Approximate values from a learned model for known or invented materials (not simulated directly):

ML-r²SCAN run on Cs2Sc(HVO4)(VO4) (#4), (010) face finished: surface energy σ = 0.36 J m-2